{"formula": "SiGe (110) with a Mg2La overlayer", "xc": "ML-r²SCAN with HSE06 band edges", "remark": "this method failed a lab check", "Schottky barrier Φn [eV]": 0.63}
{"formula": "AlGaN2 (10-10) with a TiFe overlayer", "xc": "ML-r²SCAN with HSE06 band edges", "remark": "this method failed a lab check", "Schottky barrier Φn [eV]": 1.35}
{"formula": "4H-SiC (0001) with a GdSi2 overlayer", "xc": "ML-r²SCAN with HSE06 band edges", "remark": "this method failed a lab check; 4f levels left out", "Schottky barrier Φn [eV]": 1.08}
{"formula": "AlGaN2 (0001) with a CuAl overlayer", "xc": "ML-r²SCAN with HSE06 band edges", "remark": "this method failed a lab check", "Schottky barrier Φn [eV]": 1.27}